formula; functional; remark; formation energy [eV atom⁻¹]
Fe-B-Zr metallic glass (17 at.% B and 10 at.% Zr, balance Fe); ML-r²SCAN; a learned potential made the glass; 0.01